# Learned estimates of DFT results for real and hypothetical materials (not calculations)

With ML-r2SCAN, we obtain for rhombohedral Ti2RhC (space group R-3m) an electron-phonon resistivity at 300 K of 28.1 micro-ohm cm. With ML-r2SCAN+rVV10, we obtain for C34H28O2 (space group P-1) a bulk modulus of 11.9 GPa.